# Surrogate-model predictions (not first-principles results)

ML-r2SCAN with hybrid band edges run on amorphous Si0.6Ti0.4O2 on GaN (remark: a learned potential made the glass; this method failed a lab check) finished: electron barrier = 1.83 eV
ML-r2SCAN with hybrid band edges run on amorphous Si0.8P0.2O1.9/Si (remark: a learned potential made the glass; this method failed a lab check) finished: electron barrier = 3.27 eV
ML-r2SCAN with hybrid band edges run on amorphous Dy2O3 on 4H-SiC (remark: a learned potential made the glass; this method failed a lab check; 4f levels left out) finished: electron barrier = -0.31 eV
ML-r2SCAN with hybrid band edges run on amorphous Al0.6P0.4O1.16N0.5/4H-SiC (remark: a learned potential made the glass; this method failed a lab check) finished: electron barrier = 1.93 eV
ML-r2SCAN with hybrid band edges run on amorphous Zn0.6Ho0.4O1.2/4H-SiC (remark: a learned potential made the glass; this method failed a lab check; 4f levels left out) finished: electron barrier = -1.12 eV
ML-r2SCAN with hybrid band edges run on amorphous Ga0.7Al0.3O0.91N0.39 on monolayer MoTe2 (remark: a learned potential made the glass; this method failed a lab check) finished: electron barrier = 0.06 eV
ML-r2SCAN with hybrid band edges run on amorphous La0.9Ga0.1O1.5/Si (remark: a learned potential made the glass; this method failed a lab check) finished: electron barrier = 1.81 eV
ML-r2SCAN with hybrid band edges run on amorphous TiO1.22N0.52/ML MoS2 (remark: a learned potential made the glass; this method failed a lab check) finished: electron barrier = 0.32 eV
ML-r2SCAN with hybrid band edges run on amorphous Ba2Nb2O7 on monolayer MoS2 (remark: a learned potential made the glass; this method failed a lab check) finished: electron barrier = 2.90 eV
ML-r2SCAN with hybrid band edges run on amorphous Pr0.8Mg0.2O1.4/InGaP2 (remark: a learned potential made the glass; this method failed a lab check; 4f levels left out) finished: electron barrier = 1.69 eV
ML-r2SCAN with hybrid band edges run on amorphous Y0.9La0.1O1.5/GaN (remark: a learned potential made the glass; this method failed a lab check) finished: electron barrier = 1.41 eV
ML-r2SCAN with hybrid band edges run on amorphous AlScO3/Si (remark: a learned potential made the glass; this method failed a lab check) finished: electron barrier = 1.68 eV